Rough figures, taken from calculations and perturbed at random

At the approximate HSE06 level, Hf on Si's site next to interstitial Li in low quartz (SiO2) shows a fixed-charge binding energy (q = +1) of 0.12 eV. According to approximate HSE06, La at a site normally held by Hf in the first coordination shell of substitutional Mg on the Hf site in monoclinic HfO2 (remark: the host may rearrange around La_Hf–Mg_Hf(0)) has a charge-neutral pair binding energy of 1.05 eV. According to approximate HSE06, the 1NN complex of the W_In substitutional defect with one Sn atom in place of a host Ga atom in InGaZnO4 (P2/m) (an ordered alloy) (remark: Sn_Ga–W_In(+2) can rearrange into a lower defect) has a charge-neutral pair binding energy of -0.29 eV. At the approximate HSE06 level, the Si-on-C substitution and Ge occupying one Si site side by side in 4H-SiC (P63mc) (remark: Ge_Si–Si_C(0) can rearrange into a lower defect) shows a binding energy (positive if they attract) (Fermi level at the conduction band's bottom) of -0.18 eV. According to approximate HSE06, a single N atom replacing O next to C at a site normally held by Al in α-Al2O3 (R-3c) (remark: C_Al–N_O(-6) can rearrange into a lower defect; C_Al–N_O(-6) has rearranged away from the named sites; some electrons of C_Al–N_O(-6) may be the host's own; C_Al–N_O(-6) may not be converged; the host may rearrange around C_Al–N_O(-6); the host may rearrange around C_Al(-3)) has a binding energy for E_F pinned at the conduction band's bottom of -0.01 eV. At the approximate HSE06 level, the N monovacancy adjacent to the Sc-on-Al substitution in wurtzite AlN shows a pair binding energy (Sc_Al(0) + v_N(-2) → Sc_Al–v_N(-2)) of 1.74 eV. At the approximate HSE06 level, one F atom in place of a host O atom as a nearest neighbour of Ga on the Zr sublattice in monoclinic ZrO2 (remark: the host may rearrange around F_O–Ga_Zr(+2); the host may rearrange around Ga_Zr(+2)) shows a binding energy when E_F lies at the host's own trapped hole's level of -0.22 eV. According to approximate HSE06, substitutional Ta on the Hf site directly beside one Al atom in place of a host Zr atom in HfZrO4 (Pc) (an ordered alloy) (remark: some electrons of Al_Zr–Ta_Hf(-3) may be the host's own) has a charge-conserving binding energy for Al_Zr(-1) + Ta_Hf(-2) → Al_Zr–Ta_Hf(-3) of -0.12 eV.